This document contains no calculations or measurements, only machine-learned estimates of what each named method would give. Some random noise has been added.

The table lists the ML-r2SCAN+rVV10 interfacial work of separation (both surfaces relaxed, impurity retained by the one that binds it more strongly) for the Au(111)/Sc2O3(110) (bixbyite structure) interface with 1 ML of Cl (remark: this method failed a lab check: a work of adhesion's change between two substrates) as 1.0 J/m².
This section concerns HfSiO4 containing the Cu_i defect and the O interstitial as nearest neighbours (remark: all defects neutral), whose pair binding energy in ML-HSE06 is 2.7 eV.
The value we adopt for the ML-HSE06 neutral-pair binding energy of a defect pair in bulk 2H-WSe2 with the Na_i defect next to one Na atom in an interstitial position is 0.97 eV.
Turning to a single vanadium interstitial in the interfacial region of V2C/Si(001) (remark: an idealized interface), the ML-r2SCAN dopant segregation energy (positive if the dopant prefers the semiconductor interior to every interface site) amounts to about -2.5 eV.
At the ML-HSE06 level, the defect-pair binding energy for a complex of the Ru-on-Ge substitution and a single Cu atom replacing Si at nearest-neighbour separation in SiGe, ordered as zinc blende (the real alloy is random) (remark: all defects neutral) is 0.9 eV.
Note on silicon containing the Ru_i defect attached to a single Sb4V defect: incremental binding energy (separate cluster and interstitial minus the combined complex, all neutral) with ML-HSE06 is 1.44 eV.
For the Nb3Ge/Si(001) interface with the In-on-Si substitution (remark: an idealized interface), the ML-r2SCAN segregation energy (negative when the best interface site is more stable than a site inside the semiconductor) is about -0.97 eV.
Method: ML-r2SCAN+rVV10; property: relaxed separation energy per unit area; structure: RuAl(110) on VC(110) (rock salt structure) with a sheet density of 1.1e15 S atoms per cm² where the two meet (remark: this method has passed no lab check, and failed one on pairs that react); value: 1.4 J/m2.
The predicted interfacial segregation energy for the Sc5Si3 (Mn5Si3 type)/Si(111) heterointerface hosting a single In atom replacing Si (remark: an idealized interface), using ML-r2SCAN, is -0.9 eV.
The predicted solute segregation energy (energy with the dopant at its preferred interface site less that with it in the semiconductor) for an interstitial W atom at the junction of Zn (hcp) and Si(001) (remark: an idealized interface), using ML-r2SCAN, is -0.9 eV.
Note on substitutional Se on the Ge site located at the Ge(110)/V3Si (A15) boundary (remark: an idealized interface): interface segregation energy (lowest-energy interface site minus semiconductor bulk site) with ML-r2SCAN is -2.8 eV.
The value we adopt for the ML-r2SCAN energy of segregation (dopant at the optimal interface site minus dopant in the semiconductor) of an interstitial Li atom at the plane of contact between amorphous La0.8Si0.2O1.6 and Si(001) (remark: an idealized interface; a learned potential made the glass) is -0.7 eV.
Within ML-HSE06, the neutral complex binding energy for interstitial Hf in the first coordination shell of Sc substituting for Si in Si (Fd-3m) comes to about 2.3 eV.
